Crystal  Space group  Functional  Remark  Result
LaHfBaOx glass (La:Hf:Ba = 84:9:7)  -  ML-r²SCAN+rVV10  a learned potential made the glass  formation energy -3.64 eV/atom
InZr6N4  Cmcm  ML-r2SCAN meta-GGA  -  bulk modulus 188 GPa